# Surrogate-model predictions for known or invented materials

According to ML-r2SCAN+rVV10, BL TaTe₃ (remark: this method failed a lab check) has a work of separation of 0.404 J/m².
According to ML-r2SCAN+rVV10, bilayer CdIn2S4 (remark: this method failed a lab check) has a work of separation of 0.435 J/m².
At the ML-r2SCAN+rVV10 level, BL FeI₂O₆ (remark: this method failed a lab check) shows a work of separation of 0.691 J/m².
At the ML-r2SCAN+rVV10 level, BL Ta₂Nb₃S₅ (remark: this method failed a lab check) shows a work of separation of 0.468 J/m².